compound  space group  functional  remark  result
yttrium-silicon-selenium glass (3 at.% Y, 17 at.% Si and 80 at.% Se)  -  ML-r²SCAN+rVV10  a learned potential made the glass  density (d) 3.82 g/cm3
amorphous Sb26Ge15Se52S7  -  ML-r²SCAN+rVV10  a learned potential made the glass  elastic modulus 18.5 GPa
Cd (0001)/C54-type TiSi$_2$ (001) stack  -  ML-r²SCAN+rVV10  this method failed a lab check  W$_{sep}$ 1.42 J m⁻²
YRhIn$_5$  P4/mmm, tetragonal  ML-r2SCAN meta-GGA  -  bulk modulus K 79 GPa
Fm-3m Co2MnSi(111) on Pm-3m YbHg(111)  -  ML-r²SCAN+rVV10  this method failed a lab check  W$_{sep}$ 2.98 J m⁻²
Zr$_2$GeO$_2$  I4/mmm, tetragonal  ML-r2SCAN meta-GGA  -  predicted E$_{gap}$ 0.00 eV
Ca$_4$MgBi$_2$Sb$_2$Se$_2$S$_9$  Pm, monoclinic  ML-r2SCAN meta-GGA  -  average lattice thermal conductivity κ$_L$ at 300 K without isotope scattering (Boltzmann transport equation, r2SCAN) 1.52 W/m·K
Cs4Rb2Pt3Cl12  Amm2  ML-r²SCAN+rVV10  -  electron effective mass m* 1.25 m_e